Surrogate-model predictions for known or invented materials (not first-principles results)

At the ML-PBEsol level, Mo₂Ni₆Ir in Pca2₁, No. 29 shows a room-temperature resistivity of 44 micro-ohm cm.

According to ML-PBEsol, LaMg₄Cu₂ in Cmmm, No. 65 has a room-temperature resistivity of 15 micro-ohm cm.

According to ML-PBEsol + spin-orbit coupling, Ir₂As in Fm-3m, No. 225 has a room-temperature resistivity of 6 micro-ohm cm.

According to ML-r²SCAN, Ti₃FeSi₂ in R-3, No. 148 has a room-temperature resistivity of 124 micro-ohm cm.

At the ML-r²SCAN level, Pd₃W₄Au in P4₂/nnm, No. 134 shows a room-temperature resistivity of 17 micro-ohm cm.

According to ML-r²SCAN, Sc8PdAu2 in C2/m has a room-temperature resistivity of 106 micro-ohm cm.

According to ML-PBEsol, Co₇InN₂ in Fm-3m, No. 225 has a room-temperature resistivity of 55 micro-ohm cm.

According to ML-PBEsol + spin-orbit coupling, Al₃Tl₂Zn₃Co₆ in Fm-3m, No. 225 has a room-temperature resistivity of 39 micro-ohm cm.

At the ML-PBEsol level, Mg₄Rh₇Ge₆ in R-3m, No. 166 shows a room-temperature resistivity of 31 micro-ohm cm.

According to ML-r²SCAN, Ti₂AgC in P-3m1, No. 164 has a room-temperature resistivity of 28 micro-ohm cm.

At the ML-PBEsol level, TiCrAg in P4/nmm, No. 129 shows a room-temperature resistivity of 27 micro-ohm cm.

According to ML-r²SCAN, Ge₃WN₄ in C2/c, No. 15 has a room-temperature resistivity of 41 micro-ohm cm.

According to ML-r²SCAN, Pt₃P₄ in P2₁/c, No. 14 has a room-temperature resistivity of 24 micro-ohm cm.

According to ML-PBEsol, Dy₃NiSn₃ in C2/m, No. 12 has a room-temperature resistivity of 68 micro-ohm cm.

At the ML-r²SCAN level, YZr12Ga3Ge4 in Pm-3m shows a room-temperature resistivity of 81 micro-ohm cm.

According to ML-r²SCAN, Ti₅MnC₄ in C2/m, No. 12 has a room-temperature resistivity of 79 micro-ohm cm.

According to ML-r²SCAN, Y₃Co₄Si₄ in I-43m, No. 217 has a room-temperature resistivity of 66 micro-ohm cm.

At the ML-r²SCAN level, CaLa4ThZr3N5 in Immm shows a room-temperature resistivity of 57 micro-ohm cm.

According to ML-PBEsol, CrIn₂ in Immm, No. 71 has a room-temperature resistivity of 45 micro-ohm cm.

At the ML-PBEsol level, Mo₃S₄ in C2/m, No. 12 shows a room-temperature resistivity of 120 micro-ohm cm.

According to ML-r²SCAN, Ti₈NiPd₃ in P4/mmm, No. 123 has a room-temperature resistivity of 22 micro-ohm cm.

At the ML-PBEsol + spin-orbit coupling level, L12 TiRh₃ shows a room-temperature resistivity of 12 micro-ohm cm.

At the ML-r²SCAN level, BaFeIn in P-62m shows a room-temperature resistivity of 139 micro-ohm cm.

According to ML-r²SCAN, Ca₂PdP in P2₁/m, No. 11 has a room-temperature resistivity of 64 micro-ohm cm.